Approximate values from a learned model for known or invented materials (not calculations).

Au2BaCu (P21/m, #11) by ML-DFT-r2SCAN -> resistivity at 300 K 20.8 μΩ cm
CaIn2Se4 (P4/nbm) by ML-DFT-r2SCAN -> formation energy -1.11 eV/atom
stack with a mixed oxide of yttrium (75%) and neodymium (25%) between amorphous SiO2 and amorphous HfO2 by ML-DFT-r2SCAN (remark: a learned potential made the glass; this method failed a lab check; the HfO2 is largely crystalline) -> threshold shift -0.447 V
Hg4TeS3 (P-43m, #215), (331) face by ML-r²SCAN+rVV10 -> surface energy 0.31 J/m2
Pd(100)/1L-MoTe2 junction by ML-r²SCAN+rVV10 -> unrelaxed work of separation 1.71 J/m²
AlZn4 (I4/m), (121) surface by ML-DFT-r2SCAN -> work function 4.31 eV
NiGa4Mg (R-3m, #166) by ML-DFT-r2SCAN -> bulk modulus 79 GPa
ZnxCd1−xSe (x = 0.25)/CdxMg1−xSe (x = 0.4375) heterostructure on a (110) GaP0.125Sb0.875 substrate by ML-HSE06 + SOC (remark: this method failed a lab check) -> hole barrier from the first layer into the second 0.43 eV
β-AlInxGa1−xO3 (x = 0.25)/β-(AlxGa1−x)2O3 (x = 0.75) heterostructure on a (010) β-Ga2O3 substrate by an ML model of a dielectric-dependent hybrid + SOC (remark: this method failed a lab check) -> hole barrier from the first layer into the second 0.05 eV
YSbS3 (Pna21, #33), (010) face by ML-DFT-r2SCAN -> ionization potential 5.95 eV
TaVPt6 (P4/mmm) by ML-DFT-r2SCAN -> shear modulus 114 GPa
ZnGaAsS (Pmm2, #25) by ML-DFT-r2SCAN -> electronic permittivity by r2SCAN 8.1